Neural-network predictions for possibly hypothetical materials (not first-principles results)

We ran ML-r²SCAN on MgRu2O6 (P321) and found that its elastic stiffness C33 is 340 GPa. We ran ML-r²SCAN on HgNa$_2$GeSe$_4$ (I$\bar{4}$, #82) (at a temperature of 300 K) and found that its phonon frequency at which cumulative κ$_{lat}$ reaches 50% of the total is 23.2 cm⁻¹. We ran ML-r²SCAN on Pd6BAs (R-3) and found that its ε$_2$ at 0.5 eV excluding the intraband (Drude) term is 67. When Au2Pd7Al12 (P-6) is calculated with ML-r²SCAN, the lowest plasmon energy is 17.0 eV. When AgNi$_2$Ca$_2$ (C2/c, #15) is calculated with ML-r²SCAN, the D(E$_F$) is 0.461 per eV per atom. When PtRu$_3$Zr$_6$N$_2$ (P$\bar{6}$m2, #187) is calculated with ML-r²SCAN, the calculated density is 9.2 g/cm3. When MgAlAuAs (F-43m) is calculated with ML-r²SCAN, the volume per atom is 19.7 Å^3/atom. We ran ML-r²SCAN+U on Cu$_2$Ag$_5$F$_{12}$ (Cm, #8) and found that its phonon contribution to the Helmholtz free energy (T = 100 K) is 34.5 meV per atom.